Every entry in this file is a machine-learned estimate of what the listed functional would return, not a calculated or measured result. Some random noise has been added.

For the amorphous Al0.6Ti0.4O1.7/Si(001) heterointerface hosting the Co_i defect (remark: an idealized interface; a learned potential made the glass), the ML-estimated DFT (r2SCAN) segregation energy (negative when the best interface site is more stable than a site inside the semiconductor) is -0.52 eV.
Modelling the dopant-decorated vacancy Be2Ge2V in silicon-I with ML-estimated hybrid DFT (HSE06), one finds that the full dissociation energy (cost of separating the cluster into a vacancy and individual dopants, all neutral) is about 4.44 eV.
The complex binding energy (neutral pair from neutral constituents, > 0 is attractive) that ML-estimated hybrid DFT (HSE06) assigns to H_N-Taᵢ in zinc-blende boron nitride is about 7.5 eV.
When an interface between ZrSi and Si(110) containing an interstitial Cr atom (remark: an idealized interface) is treated with ML-estimated DFT (r2SCAN), the segregation energy (negative when the best interface site is more stable than a site inside the semiconductor) is -2.02 eV.
Property: segregation energy per atom (most stable interface position minus a position inside the semiconductor); system: amorphous Al2O3 on Si3Ge(001) with interstitial C at the interface (remark: an idealized interface; a learned potential made the glass); ML-estimated DFT (r2SCAN) value: -3.7 eV.
Density functional theory with ML-estimated hybrid DFT (HSE06) puts the binding energy (positive if they attract) (between neutral defects) for the Au_Ge–Nb_i center in α-quartz GeO2 (#152) at 7.4 eV.
For the solute segregation energy (energy with the dopant at its preferred interface site less that with it in the semiconductor) for the Pd2Si/Ge(111) heterointerface hosting an interstitial Pt atom (remark: an idealized interface), the ML-estimated DFT (r2SCAN) value is -1.90 eV.
As for the W/Si(110) interface with the Sc interstitial (remark: an idealized interface), the dopant segregation energy (best interface site relative to the semiconductor interior, negative if the interface is preferred) with ML-estimated DFT (r2SCAN) comes out at -2.8 eV.
We consider the Sb(0001)/S-ended 211 MAX-structured Ti2SC(0001) junction incorporating 0.29 ML of B (remark: this method has passed no lab check, and failed one on pairs that react), for which the ML-estimated r2SCAN+rVV10 work of separation after relaxation is about 0.4 J/m2.
We consider Ag(001) in contact with rhombohedral MoB2-structured MoB2(10-14) across an interface containing Si impurities at 7.1e14 cm⁻² (remark: this method has passed no lab check, and failed one on pairs that react), for which the ML-estimated r2SCAN+rVV10 work of separation (relaxed, with the impurity staying on whichever surface gives the lower energy) is about 2.3 J/m2.
When the interface between AgMg(110) and rutile-structured IrO2(100) containing 0.75 ML of C (remark: this method has passed no lab check, and failed one on pairs that react) is treated with ML-estimated r2SCAN+rVV10, the work of separation (relaxed separated slabs minus the joined interface, per unit area, with the impurity on its preferred side) is about 2.86 J/m2.
For the Pt(111)-on-spinel-structured MgGa2O4(001) interface carrying F at an areal density of 10.1 nm^-2 (remark: not checked against measurements), ML-estimated DFT (r2SCAN) gives the relaxed work of separation as about 0.6 J/m2.
The complex binding energy (energy cost of separating the pair) for neutral defects obtained with ML-estimated hybrid DFT (HSE06) for Pt on B's site next to interstitial Hf in cubic BAs (F-43m) is about 1.4 eV.
